Surrogate-model predictions for materials that may not exist (not simulated directly).

Formula	Space group	System	Theory	Remark	Result
a-Al0.61Si0.2Sr0.19O1.51	-	-	an ML model of a learned potential	-	density ρ 3.08 g/cm3
silver holmium antimonide (Ag3HoSb2)	#164	-	ML-optB86b-vdW	-	formation energy -0.33 eV atom⁻¹
intermetallic HfRhCu(101)	#63	-	ML-r²SCAN	-	surface energy per unit area 1.92 J m⁻²
Ir2Si7Ti3Y2	#119	-	ML-r²SCAN	-	formation energy -0.84 eV atom⁻¹
AgGaTeSe	Cc	-	ML-r²SCAN	-	formation energy -0.43 eV atom⁻¹
SiY on a-ZrO2	-	-	ML-r²SCAN	a learned potential made the glass	unrelaxed W_sep 3.11 J m⁻²
a-Al0.81Ta0.11Mg0.08O1.57	-	-	ML-r²SCAN	a learned potential made the glass	form. energy -3.08 eV atom⁻¹
Al2GeTe	I-42d	Te on Al's site	ML-DD-RSH-CAM	further charges may be stable	acceptor ionization energy (−1/0) 0.81 eV
Ir(110)/single-layer PbI2	-	-	ML-r²SCAN+rVV10 with HSE06 band edges	this method failed a lab check	n-type SBH 0.57 eV
Ga2AsSb(110) with a La2Ni3 overlayer	-	-	ML-r²SCAN	-	energy per unit interface area -1.59 J m⁻²
Os(10-10)/single-layer SnSe2	-	-	ML-r²SCAN+rVV10 with HSE06 band edges	this method failed a lab check	n-type SBH 0.39 eV
Sr2Ca2As2O	Pmc21	-	ML-r²SCAN+U	-	mh 0.57 m_e